Rough figures, taken from calculations and perturbed at random

At the approximate HSE06 level, a nearest-neighbor pair of a missing C atom and a N_C substitution in 3C-SiC (F-43m) shows a E_B (neutral) of 0.73 eV.